# Predictions of a model fitted to DFT for known or invented materials (not simulated directly)

Within ML-HSE06 + SOC, GaP0.4375As0.5625/aluminum phosphide, strained to GaAs (001) (remark: this method failed a lab check) is found to have a valence band step from AlP to GaAs0.5625P0.4375 of 0.79 eV.
Tl3TaO4 (Imm2) was studied in ML-r²SCAN, where its shear modulus equals 9.1 GPa.